Surrogate-model predictions

{"compound": "HfO2", "space_group": "Pca21", "system": "nearest-neighbor pair of interstitial Cr and substitutional La on the Hf sublattice", "method": "ML-HSE06", "equilibrium binding energy at the host's own trapped hole's level [eV]": 0.23}
{"compound": "α-quartz SiO2", "system": "H_i-Na_i pair", "method": "ML-predicted HSE06", "fixed-charge binding energy (q = +2) [eV]": -1.13}
{"compound": "4H-SiC", "system": "first-neighbour pair formed by an extra C atom between lattice sites and the Lu_C substitutional defect", "method": "surrogate HSE06", "association energy for Lu_C(0) + C_i(+1) → Lu_C–C_i(+1) [eV]": 2.4}
{"compound": "2H-AlN", "system": "one Mg atom in place of a host Al atom and Ag substituting for Al side by side", "method": "ML-estimated HSE06", "binding energy (positive if they attract) (Ag_Al(+1) + Mg_Al(0) → Ag_Al–Mg_Al(+1)) [eV]": 0.25}
{"compound": "diamond cubic Si", "system": "Li atom at an interstitial site beside Bi in place of one Si atom", "method": "surrogate HSE06", "binding energy with pair and constituents neutral [eV]": 0.18}